Output of a DFT surrogate (not first-principles results):

| Compound | Space group | Functional | Electron effective mass m* [m₀] |
|---|---|---|---|
| Gd3S4O12F | P63mc | ML-r²SCAN | 27.3 |